Please note that all values here are machine-learned estimates of the indicated method's results, not actual calculations or measurements. Some random noise has been added.

The entry for a layer of Au(111) on a substrate of X2 oxyorthosilicate-type Y2SiO5(-111) with 2.6 atoms/nm² of Cr sandwiched between them (remark: this method failed a lab check: a work of adhesion's change between two substrates) records the estimated r2SCAN+rVV10 work of separation (relaxed, with the impurity staying on whichever surface gives the lower energy) as 1.6 J/m².
Method: estimated r2SCAN+rVV10; property: relaxed work of separation; structure: Au(111) deposited over 8.1e14 Zr atoms per square centimetre on TaSi2(10-11) (C40 structure) (remark: this method has passed no lab check, and failed one on pairs that react); value: 3.3 J/m2.
For reference, the estimated HSE06 defect-pair binding energy for the P-on-Ge substitution paired with an extra S atom between lattice sites at nearest-neighbour distance in germanium (remark: all defects neutral) is 0.6 eV.
The relaxed adhesion energy (work per area to split the interface, minimized over which surface keeps the impurity) obtained with estimated r2SCAN for an overlayer of Pd(001) on tugarinovite-type MoO2(100) with 4.3e14 atoms/cm² of P at the buried interface (remark: not checked against measurements) is about 0.7 J/m2.
For MoO2(010) (tugarinovite structure) covered first with 7.4 P atoms per square nanometre and then with Cu(111) (remark: this method has passed no lab check, and failed one on pairs that react), the work of adhesion (energy per area to part the interface into relaxed surfaces, leaving the impurity where the energy is lower) expected from estimated r2SCAN+rVV10 is 0.6 J/m2.
Next is an extra Na atom between lattice sites bound to the BV complex in silicon (remark: all defects neutral), where estimated HSE06 puts the interstitial trapping energy at 3.0 eV.
Within estimated r2SCAN, the interface segregation energy (referenced to the dopant inside the semiconductor, negative if the best interface site attracts it) for the Mo3Si/Ge(001) heterointerface hosting an extra C atom between lattice sites (remark: an idealized interface) comes to -2.68 eV.
